amorphous PLaAlON (14.2 at.% P, 13 at.% La, 12.2 at.% Al, 35.8 at.% O and 24.9 at.% N) by ML-r2SCAN+rVV10 (remark: a learned potential made the glass) => Young's modulus of elasticity 103 GPa
amorphous calcium silicon aluminum hafnium oxide (Si/(Ca+Si+Al+Hf) = 0.14, Al/(Ca+Si+Al+Hf) = 0.14, Hf/(Ca+Si+Al+Hf) = 0.12) by ML-r2SCAN+rVV10 (remark: a learned potential made the glass) => Young's modulus of elasticity 85 GPa
amorphous silicon calcium oxide (Ca/(Si+Ca) = 0.07) by ML-r2SCAN+rVV10 (remark: a learned potential made the glass) => Young's modulus of elasticity 68 GPa
amorphous W–Ca (65 at.% W and 35 at.% Ca) by ML-r2SCAN (remark: a learned potential made the glass; the modulus is about 15% above a fully relaxed glass's) => Young's modulus of elasticity 57 GPa